These calculated values have been blurred a little, so none is exact.

Density functional theory with approximate HSE06 hybrid DFT puts the transition level above valence band (+2/+1) for Hf on Al's site next to a vacancy of O in rhombohedral LaAlO3 (R-3c) at about 3.8 eV.
The approximate HSE06 hybrid DFT transition level above valence band (+1/0) for Al on Sc's site next to Zr on Sc's site in cubic Sc2O3 (Ia-3) is about 4.80 eV.
For the C–vacancy complex (CO–VO) in bixbyite indium(III) oxide (Ia3̄, no. 206) (remark: C_O–v_O(+6) may not be converged; the host may rearrange around C_O–v_O(+4)), the approximate r2SCAN meta-GGA transition level above valence band (+6/+4) is 0.41 eV.
The approximate r2SCAN meta-GGA value of the transition level above valence band (+4/+2) for the Ge–N complex (GeAl–NO) in α-aluminum oxide (R3̄c, no. 167) (remark: Ge_Al–N_O(+4) may not be converged) is about -0.43 eV.
The table lists the approximate HSE06 hybrid DFT transition level above valence band (+3/+1) for the Si–O complex (Si_{N}–Oᵢ) in beta-silicon nitride (remark: Si_N–O_i(+3) can rearrange into a lower defect; the host may rearrange around Si_N–O_i(+3); Si_N–O_i(+1) can rearrange into a lower defect; the host may rearrange around Si_N–O_i(+1); Si_N–O_i can rearrange into a lower defect) as 1.1 eV.
Going by approximate HSE06 hybrid DFT, the transition level above valence band (0/-1) for the In–In complex (InGe–InGe) in germanium should be 0.30 eV.
At the approximate PBE0 level, the transition level above valence band (+1/0) for F on O's site next to N on O's site in InGaZnO4 (P2/m, an ordered alloy) is 1.9 eV.
The approximate r2SCAN meta-GGA data give the transition level above valence band (+1/-1) for the F–F complex (Fᵢ–Fᵢ) in gallium nitride (remark: the host may rearrange around F_i–F_i(+1)) as about 1.0 eV.
The transition level above valence band (+1/0) obtained with approximate r2SCAN meta-GGA for C on Si's site next to a vacancy of Si in diamond cubic Si (Fd-3m) is 0.14 eV.
Estimated transition level above valence band (-1/-2) for the N–Sr complex (NO–SrLa) in rhombohedral LAO (approximate PBE0): 2.3 eV.
Evaluating the transition level above valence band (+2/-1) for the Al–N complex (AlSi–NO) in hafnon (hafnium silicate) (remark: the host may rearrange around Al_Si–N_O(+2)) with approximate PBE0 gives about 2.8 eV.
The table lists the approximate HSE06 hybrid DFT transition level above valence band (+4/+2) for the Cl–N complex (ClO–NO) in monoclinic gallium(III) oxide (remark: Cl_O–N_O(+4) may not be converged) as about 0.8 eV.
For reference, the approximate r2SCAN meta-GGA transition level above valence band (+2/+1) for the C–Zn complex (CO–ZnAl) in α-aluminum oxide (R3̄c, no. 167) is about 2.0 eV.
Checked the approximate PBE0 transition level above valence band (+2/+1) for the Ga–Ta complex (GaZr–TaZr) in monoclinic zirconium dioxide (P2₁/c, no. 14) (remark: the host may rearrange around Ga_Zr–Ta_Zr(+2)) and got 0.52 eV.
Within approximate r2SCAN meta-GGA, the transition level above valence band (+1/0) for the C–N complex (CO–NO) in alpha-aluminum oxide (R3̄c, no. 167) comes to 2.24 eV.
The value we adopt for the approximate HSE06 hybrid DFT transition level above valence band (0/-1) of Y on Al's site next to interstitial N in wurtzite AlN (P63mc) is 2.2 eV.
